Estimated by a model fitted to DFT

[ML-estimated r2SCAN+rVV10] In(101) [I4/mmm] on TaN(101̄1) [P6̄m2]: interface separation energy = 2.82 J/m^2
[ML-estimated r2SCAN+rVV10] YSi₂(101̄1) [P6/mmm] on LaNbO₄(010) [C2/c] (remark: this method failed a lab check: work of separation): interface separation energy = 0.9 J/m^2